Hf2Ta2Pd in I4/mmm was studied in ML-r2SCAN meta-GGA, where its shear modulus of elasticity equals 62 GPa.

ClI5Lu2 in C2, monoclinic was studied in ML-r2SCAN+rVV10, where its shear modulus of elasticity equals 6 GPa.

Within ML-r2SCAN+rVV10, Cu13Ni3 in C2/m, monoclinic is found to have a shear modulus of elasticity of 66 GPa.

BBiCrO5 in C2/c, monoclinic was studied in ML-r2SCAN+U, where its shear modulus of elasticity equals 87 GPa.

Within ML-r2SCAN meta-GGA, Zr9Al3N8 in P-62m is found to have a shear modulus of elasticity of 122 GPa.

InO6RhY2 in P2_1/c, monoclinic was studied in ML-r2SCAN meta-GGA, where its shear modulus of elasticity equals 69 GPa.

Within ML-r2SCAN+rVV10, Ca3CdFe2La3 in P-3m1, trigonal is found to have a shear modulus of elasticity of 14 GPa.

Within ML-r2SCAN meta-GGA, Ir6Sr5 in Cmmm, orthorhombic is found to have a shear modulus of elasticity of 31 GPa.

Se5Sr6Te in C2/m, monoclinic was studied in ML-r2SCAN+rVV10, where its shear modulus of elasticity equals 29 GPa.

Within ML-r2SCAN meta-GGA, InSb3Pt6Rh2Au4 in Pmm2 is found to have a shear modulus of elasticity of 38 GPa.

SnSb4As3 in R3m was studied in ML-r2SCAN meta-GGA, where its shear modulus of elasticity equals 18 GPa.

Gd3Lu2Nd3O12 in C2, monoclinic was studied in ML-r2SCAN meta-GGA, where its shear modulus of elasticity equals 61 GPa.

Ca3Mn4O7 in Immm, orthorhombic was studied in ML-r2SCAN+U, where its shear modulus of elasticity equals 69 GPa.

Within ML-r2SCAN meta-GGA, Ni6P5Sc2SrTi in Pmma, orthorhombic is found to have a shear modulus of elasticity of 78 GPa.

MoO15Sr5Ti4 in Cmmm, orthorhombic was studied in ML-r2SCAN+U, where its shear modulus of elasticity equals 115 GPa.

Within ML-r2SCAN+U, Sr3Fe2(SiO3)6 in R-3c is found to have a shear modulus of elasticity of 51 GPa.